# Approximate values from a learned model for known or invented materials

[ML-r²SCAN+rVV10 with HSE06 band edges] CoGe₂(110) deposited on Mg₂PN₃(100) (remark: this method failed a lab check): electron barrier = 3.19 eV